# ML estimates for possibly hypothetical materials (not first-principles results)

ML-r2SCAN meta-GGA run on Co19Ge12 (P6/mmm, hexagonal) finished: interband ε2 (5 eV) = 11.1
ML-r2SCAN+rVV10 run on In2HfI4Br2 (C2/m) finished: vibrational free energy (298 K) = -91 meV/atom
ML-r2SCAN meta-GGA run on MgGa8Al2 (C2/m) finished: absorption of a small sphere in water (700 to 1350 nm) = 1.01 μm²/μm³
ML-r2SCAN meta-GGA run on Hf2NiPd (Amm2) finished: width of hyperbolic range = 0.000 eV